Estimates, from a fitted model

In Cu0.23In0.77Cr2Se4 the ML-estimated band gap is 0.79 electronvolts at room temperature.